At the ML-r2SCAN+U level, BaCo2(PO4)2 [P-1] shows a pressure coefficient of the band gap dE_g/dP of -15 meV/GPa.

According to ML-r2SCAN, Mg2Te3O8 [C2/c] has a pressure coefficient of the band gap dE_g/dP of -45 meV/GPa.

According to ML-r2SCAN, Ti(MnN$_2$)$_2$ [#60] has a pressure coefficient of the band gap dE_g/dP of -3 meV/GPa.

At the ML-r2SCAN+rVV10 level, YTa$_2$F$_{12}$ [#173] shows a pressure coefficient of the band gap dE_g/dP of -4 meV/GPa.

According to ML-r2SCAN, AlC$_2$P [#122] has a pressure coefficient of the band gap dE_g/dP of -4 meV/GPa.

According to ML-r2SCAN+U, CoPO$_4$ [#63] has a pressure coefficient of the band gap dE_g/dP of 9 meV/GPa.

At the ML-r2SCAN+rVV10 level, Bi3ScS6 [P21/m] shows a pressure coefficient of the band gap dE_g/dP of -9 meV/GPa.

At the ML-r2SCAN+rVV10 level, SnAs$_4$SO$_7$ [#12] shows a pressure coefficient of the band gap dE_g/dP of -90 meV/GPa.

At the ML-r2SCAN level, Sn$_2$(SO$_4$)F$_2$ [#46] shows a pressure coefficient of the band gap dE_g/dP of -87 meV/GPa.

According to ML-r2SCAN, Ag$_2$Na$_2$Se$_3$S [#5] has a pressure coefficient of the band gap dE_g/dP of -21 meV/GPa.

At the ML-r2SCAN+rVV10 level, K$_3$Cu$_3$Ta$_2$S$_8$ [#15] shows a pressure coefficient of the band gap dE_g/dP of -32 meV/GPa.

At the ML-r2SCAN level, KBa$_2$ReSeO$_5$ [#129] shows a pressure coefficient of the band gap dE_g/dP of 4 meV/GPa.

At the ML-r2SCAN+rVV10 level, TlTeCl [#14] shows a pressure coefficient of the band gap dE_g/dP of -154 meV/GPa.

At the ML-r2SCAN level, AgPtSiO$_6$ [#15] shows a pressure coefficient of the band gap dE_g/dP of 5 meV/GPa.

At the ML-r2SCAN+rVV10 level, SnH$_5$C$_2$SbO$_3$ [#148] shows a pressure coefficient of the band gap dE_g/dP of -175 meV/GPa.

At the ML-r2SCAN+rVV10 level, MgLaCuTe$_2$Se [#63] shows a pressure coefficient of the band gap dE_g/dP of -36 meV/GPa.

According to ML-r2SCAN, Ag$_2$MgGeS$_4$ [#111] has a pressure coefficient of the band gap dE_g/dP of 37 meV/GPa.

At the ML-r2SCAN+rVV10 level, KAgYBr$_5$ [#15] shows a pressure coefficient of the band gap dE_g/dP of -52 meV/GPa.

At the ML-r2SCAN+rVV10 level, C$_{10}$H$_8$O$_6$Zn [#15] shows a pressure coefficient of the band gap dE_g/dP of -99 meV/GPa.

At the ML-r2SCAN level, Li$_3$NbO$_4$ [#139] shows a pressure coefficient of the band gap dE_g/dP of -2 meV/GPa.

At the ML-r2SCAN+rVV10 level, Ba2Li2AsP [P21] shows a pressure coefficient of the band gap dE_g/dP of -29 meV/GPa.

According to ML-r2SCAN, AgCr$_2$PaO$_8$ [#160] has a pressure coefficient of the band gap dE_g/dP of -29 meV/GPa.

At the ML-r2SCAN+rVV10 level, Rb$_6$Ba$_4$Li$_{12}$Se$_{13}$ [#204] shows a pressure coefficient of the band gap dE_g/dP of 49 meV/GPa.

According to ML-r2SCAN, CaMo2TeO9 [P21] has a pressure coefficient of the band gap dE_g/dP of -47 meV/GPa.

At the ML-r2SCAN level, LaRh(BO$_3$)$_2$ [#148] shows a pressure coefficient of the band gap dE_g/dP of 17 meV/GPa.

At the ML-r2SCAN+U+rVV10 level, Hf$_{10}$H$_{16}$CoO$_{10}$ [#2] shows a pressure coefficient of the band gap dE_g/dP of -10 meV/GPa.

According to ML-r2SCAN+rVV10, SiF$_4$ [#15] has a pressure coefficient of the band gap dE_g/dP of 31 meV/GPa.

According to ML-r2SCAN, Tl$_2$TiF$_6$ [#186] has a pressure coefficient of the band gap dE_g/dP of -126 meV/GPa.

According to ML-r2SCAN, K$_2$MgLa$_4$Sb$_4$H$_{20}$ [#88] has a pressure coefficient of the band gap dE_g/dP of -17 meV/GPa.

According to ML-r2SCAN, BeP$_2$S$_6$ [#14] has a pressure coefficient of the band gap dE_g/dP of -59 meV/GPa.

According to ML-r2SCAN+U, SrCo$_2$(AsO$_4$)$_2$ [#2] has a pressure coefficient of the band gap dE_g/dP of 9 meV/GPa.

According to ML-r2SCAN+U, MoSiAs$_3$O$_{11}$ [#167] has a pressure coefficient of the band gap dE_g/dP of 14 meV/GPa.